crystal & space group & case & method & remark & result \\
\hline
Y₃Ga₂N₂ & P6₃/mmc & - & ML-r2SCAN meta-GGA & - & bulk modulus 106 GPa \\
tetragonal thallium indium sulfide (TlInS$_{2}$) & P-4m2, no. 115 & Dy-for-In substitution, in the growth that favours it most & ML-r2SCAN with HSE06 band edges & further charges may be stable & formation energy with Fermi level in mid gap 0.70 eV \\
La5Sn3N & P63/mcm & (11-20) surface & ML-r2SCAN meta-GGA & - & work function 3.33 eV \\
Rb₂AgScI₆ & Fm3̄m & - & ML-HSE06 hybrid DFT & - & estimated band gap 2.97 eV \\